Crystal & Method & Remark & Valence band step from β-Al$_{0.25}$In$_{0.25}$Ga$_{1.5}$O$_3$ to β-Al$_{1.5}$Ga$_{0.5}$O$_3$ [eV] \\
\hline
β-Ga$_{0.5}$Al$_{1.5}$O$_3$/β-Al$_{0.25}$In$_{0.25}$Ga$_{1.5}$O$_3$ heterojunction (substrate: β-Ga$_2$O$_3$(001)) & an ML model of a dielectric-dependent hybrid + spin-orbit coupling & this method failed a lab check & -0.28 \\